Machine-learned estimates follow: all values approximate what the named method would give, and none is a calculation or measurement. Some random noise has been added.

The entry for the Cu(001)/rock salt-type TaN(110) interface with 4.9 atoms of B per square nanometre (remark: not checked against measurements) records the surrogate r2SCAN relaxed work of separation (cost per unit area of detaching the film, with the impurity on the more favourable face) as 3.3 J/m².
System: substitutional S paired with an extra Al atom between lattice sites at nearest-neighbour distance in Si (remark: all defects neutral); functional: surrogate HSE06; binding energy: 1.9 eV.
Within the surrogate HSE06 approximation, the defect binding energy (pair and separate parts all uncharged, positive means bound) for a complex of the Sr-on-Mo substitution and a vacancy left by a missing Mo atom at nearest-neighbour separation in monolayer MoSe2 takes the value 1.5 eV.
What does surrogate HSE06 give for the pair stabilization energy (energy saved by combining two neutral defects into a neutral complex) of a pair of adjacent defects in litharge-type SnO comprising F on the O sublattice and the Hf-on-Sn substitution? -0.2 eV.
The entry for the CuZn(110)/Mo2C(111) (ζ-Fe2N structure) interface with 9.5 atoms of F per square nanometre (remark: not checked against measurements) records the surrogate r2SCAN relaxed work of separation as about 0.6 J/m².
Density functional theory with surrogate r2SCAN puts the interface segregation energy for the Mg_Si substitutional defect at the boundary between Si(001) and a film of Cu (fcc) (remark: an idealized interface) at about -2.3 eV.
The surrogate r2SCAN data give the relaxed separation work for the Pt3Sn(111)/thortveitite-type Y2Si2O7(110) stack with H impurities at 1.3e15 cm⁻² between the layers (remark: not checked against measurements) as 0.5 J/m².
For a system consisting of the Sb (arsenic type)/Si(001) interface with Al at a site normally held by Si (remark: an idealized interface), the surrogate r2SCAN solute segregation energy (energy with the dopant at its preferred interface site less that with it in the semiconductor) is about -1.1 eV.
[surrogate HSE06] The pair binding strength (energy by which the neutral pair lies below its separate neutral constituents) for a pair of adjacent defects in SnO2 comprising substitutional Zr on the Sn site and Re occupying one Sn site is 0.28 eV.
For a film of Mo(110) on V-ended A15-type V3Si(001) with a sheet density of 5.7e14 C atoms per cm² at the interface (remark: not checked against measurements), surrogate r2SCAN gives the work of separation (relaxed separated slabs minus the joined interface, per unit area, with the impurity on its preferred side) as 3.9 J/m².
Here the neutral binding energy (referenced to the two isolated neutral defects, positive if pairing is favoured) for the first-neighbour pair formed by an interstitial Na atom and the F interstitial in orthorhombic Si2N2O is given by surrogate HSE06 as about 4.5 eV.
